These calculated values have been blurred a little, so none is exact

At the approximate HSE06 level, C on the Ga site neighboring Mn on the Ga site in α-GaN shows a (2+/+) CTL below the CBM of 2.34 eV.